At the ML-DFT-PBEsol level, Ba₄Tc₃O₁₀ in #146 shows a shear modulus of 52 GPa.
At the ML-r²SCAN+rVV10 level, Cs₂AgI₃ in #62 shows a shear modulus of 5.9 GPa.
At the ML-DFT-r2SCAN level, SrPt₃Al₅ in #63 shows a shear modulus of 42.8 GPa.
At the ML-DFT-r2SCAN level, GaRu3Zn2 in P-3m1 shows a shear modulus of 88 GPa.
According to ML-DFT-r2SCAN, rubidium bismuth double molybdate (RbBiMo₂O₈) in #3 has a shear modulus of 20.3 GPa.
At the ML-DFT-r2SCAN level, Sr8Mn3Sb3Se2 in Cmmm shows a shear modulus of 23.0 GPa.
At the ML-DFT-r2SCAN level, Co₃SbTe₂ in #63 shows a shear modulus of 55 GPa.
According to ML-DFT-r2SCAN, AgNi₂VSe₄ in #111 has a shear modulus of 12.3 GPa.
At the ML-DFT-r2SCAN level, Ti₂ZrO₆ in #51 shows a shear modulus of 88 GPa.
According to ML-r²SCAN+rVV10, CdSn₂Sb₂ in #166 has a shear modulus of 22.7 GPa.
At the ML-r²SCAN+rVV10 level, Ba2Li3NpTl2Se7 in C2/m shows a shear modulus of 15.7 GPa.
At the ML-DFT-r2SCAN level, Y2IrRhPt4 in Amm2 shows a shear modulus of 71 GPa.